Predictions of a model fitted to DFT for materials that may not exist (not calculations):

Q: What does ML-hybrid DFT (HSE06) give for a niobium atom occupying a hafnium lattice site in Hf3O3N2 (Cm) (remark: further charges may be stable)?
A: The transition level above valence band (+1/0) is 3.05 eV.

Task: estimate the ML-DFT (r2SCAN) result for In6Cr2Be6Zr3 (P-3m1) (remark: without LO-TO splitting).
Answer: highest zone-center phonon frequency 514 cm⁻¹

Task: estimate the ML-DFT (r2SCAN) result for Ca3AlN3 (P63/m).
Answer: mean electron effective mass 0.32 electron masses

Q: What does ML-r2SCAN+rVV10 give for amorphous Sn45Al22Zn19Hf14 oxide (remark: a learned potential made the glass)?
A: The formation energy is -2.32 eV/atom.

Q: What does ML-r2SCAN+rVV10 give for amorphous La17Si15.2Ge4O63.8 (remark: a learned potential made the glass)?
A: The density is 4.70 g/cm³.

Q: What does ML-GW (G0W0@r2SCAN) give for MnCoNaRbSe3 (C2)?
A: The predicted band gap is 1.98 eV.

Q: What does an ML model of a dielectric-dependent hybrid + SOC give for β-Al0.25In0.5Ga1.25O3/β-Al1.25In0.25Ga0.5O3 on β-In0.5Ga1.5O3(010) (remark: this method failed a lab check)?
A: The hole barrier from the first layer into the second is 0.22 eV.

Q: What does ML-DFT (r2SCAN) give for a-SiO2/a-HfO2 (oxide layer: 75% Y + 25% Mg) (remark: a learned potential made the glass; this method failed a lab check; the HfO2 is largely crystalline)?
A: The threshold shift is -0.390 V.

Q: What does ML-DFT (r2SCAN) give for the Co3Si (111) surface (Pm-3n)?
A: The adsorption energy of O by r2SCAN is -0.39 eV.

Q: What does ML-r2SCAN+rVV10 give for CdCu2PbTe3S (Cm)?
A: The formation energy is -0.25 eV per atom.

Task: estimate the ML-DFT (r2SCAN) result for a dilute Al solute in Ag (Fm-3m).
Answer: heat of solution from its element -0.16 eV

Q: What does ML-DFT (r2SCAN) give for the (0001) surface of Al2MnNi3 (R-3m)?
A: The adsorption energy of O by r2SCAN is -1.01 eV.

Task: estimate the ML-r2SCAN+rVV10 result for SnAs2Se6 (R3).
Answer: mean electron effective mass 0.255 electron masses

Task: estimate the ML-r2SCAN+rVV10 result for fluorite-type NiSi2(110)/cubic ScB12(110) (remark: this method failed a lab check).
Answer: work of separation 2.95 J/m²

Q: What does ML-hybrid DFT (HSE06) give for ScAlZnB2O7 (R-3)?
A: The electronic permittivity is 3.32.

Q: What does ML-r2SCAN+D3 give for amorphous Si34Ge11S29Se26 (remark: a learned potential made the glass)?
A: The formation energy is -0.34 eV/atom.

Task: estimate the ML-r2SCAN+rVV10 result for monolayer InSe supported on ZrC(100).
Answer: unrelaxed work of separation 0.48 J/m²

Task: estimate the ML-DFT (r2SCAN) result for Na3ZrSi4Rh4 (Pnma).
Answer: plasma frequency 2.72 eV

Q: What does ML-r2SCAN+rVV10 with HSE06 band edges give for the rhombohedral TlBiS2(01-12)/monoclinic Nb2O5(001) interface?
A: The valence offset (film less substrate) is 3.25 eV.

Q: What does ML-r2SCAN with HSE06 band edges give for IrSn2 on top of 3C-SiC(001) (remark: this method failed a lab check)?
A: The electron barrier is 0.75 eV.

Q: What does ML-DFT (r2SCAN) give for Ni2As5Pt (Amm2)?
A: The shear modulus is 56 GPa.

Task: estimate the ML model of a dielectric-dependent hybrid + SOC result for NaTaO3/PbGeO3 (substrate: CaTi0.75Ge0.25O3(001)) (remark: this method failed a lab check).
Answer: electron barrier from the first layer into the second -2.31 eV

Q: What does ML-DFT (r2SCAN) give for ZnAlNS (Pca21)?
A: The formation energy is -1.14 eV per atom.

Q: What does ML-DFT (r2SCAN) give for Ir3Ti on amorphous ZrO2 with 4.5 O/nm² between them (remark: a learned potential made the glass)?
A: The unrelaxed work of separation is 3.58 J/m².